Values estimated by a neural network (not simulated directly)

Calculations on Cs$_2$PaUSe$_6$ (space group Fm$\bar{3}$m) with ML-HSE06 yield an estimated band gap of 1.1 eV.
Calculations on Ba$_6$Pt$_3$Bi (space group P2$_1$/m) with ML-HSE06 yield an estimated band gap of 0.0 eV.
With ML-HSE06, we obtain for Ca$_3$PdAl$_3$ (space group C2/m) an estimated band gap of 0.0 eV.
With ML-HSE06, we obtain for RbBiHgTe$_3$ (space group Cmcm) an estimated band gap of 0.9 eV.